# Predictions of a model fitted to DFT for materials that may not exist (not first-principles results)

Formula	Space group	System	Functional	Remark	(+1/0) level relative to the valence band maximum [eV]
MgCrO4	Cmcm	Al on Mg's site	ML-hybrid DFT (HSE06)	further charges may be stable	2.70
NaCdSb	Pbca	La on Cd's site	ML-hybrid DFT (HSE06)	further charges may be stable	0.42
CaBeTe2	#156	Nd-for-Ca substitution	ML-r2SCAN+rVV10 with HSE06 band edges	further charges may be stable; 4f levels left out	1.63
SrCaF4	#36	Li-for-Sr substitution	ML-hybrid DFT (HSE06)	further charges may be stable	0.79
Cs2UO4	#139	K-for-Cs substitution	ML-hybrid DFT (HSE06)	further charges may be stable	0.49
Y6WO12	R-3	F on O's site	ML-hybrid DFT (HSE06)	further charges may be stable	3.66
Sr3SiO	#74	B-for-Si substitution	ML-hybrid DFT (HSE06)	further charges may be stable	0.01
ScAl3C3	#194	vacant C site	ML-r2SCAN with HSE06 band edges	further charges may be stable	0.68